Predictions of a model fitted to DFT for materials that may not exist (not first-principles results):

Nb6Mo3Rh4Au8 (No. 111) by ML-r2SCAN -> ω_p 3.1 eV
Ca2Ni4SiP3 (P4mm) by ML-r2SCAN -> ω_p 4.5 eV
Y2Rh3Ir (No. 166) by ML-r2SCAN -> ω_p 3.6 eV
V12MgGe3 (No. 58) by ML-r2SCAN -> ω_p 1.9 eV
Fe5Y3P8 (No. 166) by ML-r2SCAN+rVV10 -> ω_p 2.0 eV
Y2Hf3Te2 (No. 139) by ML-r2SCAN -> ω_p 2.9 eV
LaAs2S4 (No. 63) by ML-r2SCAN+rVV10 -> ω_p 2.6 eV
Sc2Pd2Ge (No. 166) by ML-r2SCAN -> ω_p 3.6 eV
MgAg5Al2 (No. 139) by ML-r2SCAN -> ω_p 7.6 eV
La3Zn9Ga2 (No. 71) by ML-r2SCAN -> ω_p 3.4 eV
Sc12Cu5Pd15 (Cmmm) by ML-r2SCAN -> ω_p 3.8 eV
La2Rh4GeTe3 (No. 115) by ML-r2SCAN -> ω_p 3.1 eV